Estimated by a model fitted to DFT

Within ML-predicted r2SCAN+rVV10, I41md NbAs(001) on P4/mmm CuAu(101) is found to have a work of separation of 3.65 J/m². Within ML-predicted r2SCAN+rVV10, hexagonal Ru(10-10) with a hexagonal HfB2(10-11) overlayer is found to have a work of separation of 4.69 J/m². I4/mmm HfH2(112) on Fm-3m SrO(100) was studied in ML-predicted r2SCAN+rVV10 (remark: this method failed a lab check: work of separation), where its work of separation equals 1.04 J/m². Within ML-predicted r2SCAN+rVV10, CsCl-type TmTl(111) with a hexagonal Mg(0001) overlayer is found to have a work of separation of 1.54 J/m². P6/mmm NbB2(10-11) on Fm-3m LaTe(100) was studied in ML-predicted r2SCAN+rVV10, where its work of separation equals 1.52 J/m². Within ML-predicted r2SCAN+rVV10, fluorite-type HgF2(111) with a cubic Si(111) overlayer is found to have a work of separation of 2.87 J/m². Within ML-predicted r2SCAN+rVV10, cubic Ar(111) with a tetragonal MoO2(100) overlayer (remark: this method failed a lab check: work of separation) is found to have a work of separation of 0.15 J/m². Within ML-predicted r2SCAN+rVV10, tetragonal BaSe3(001) with a tetragonal TiGa3(112) overlayer (remark: this method failed a lab check: work of separation) is found to have a work of separation of 1.66 J/m².